# ML estimates (not simulated directly)

tin(100) bonded to CuAl2-structured ditungsten boride (101); ML-r2SCAN+rVV10 (remark: this method failed a lab check); interfacial cleavage energy 2.98 J/m²
CaCuBrBi2 in P21/m; ML-r2SCAN+rVV10; modulus of rigidity 10.7 GPa
Y8MnBiTe7 in Cm; ML-r2SCAN+rVV10; ω_p 2.00 eV
Cs2Ag2GeSe4 in Fddd, neutral vacancy on the Se sublattice, under selenium-rich conditions; ML-r2SCAN+rVV10; E_form 1.73 eV
Ti3RuIr2 in P4/mmm, (001) face; ML-r2SCAN; surface formation energy 2.47 J/m²
GaAs0.3125Sb0.6875/In0.3125Al0.5625Ga0.125P on GaSb(001); ML-HSE06+SOC (remark: this method failed a lab check); conduction band offset of In0.3125Al0.5625Ga0.125P with respect to GaAs0.3125Sb0.6875 0.09 eV
AlP1−xSbx (x = 0.0625)/gallium arsenide heterostructure (substrate: AlP(110)); ML-HSE06+SOC (remark: this method failed a lab check); valence band offset of AlP0.9375Sb0.0625 with respect to GaAs -0.98 eV
CuSc3O6 in Imma; ML-r2SCAN; high-frequency dielectric constant ε_∞ (r2SCAN) 6.03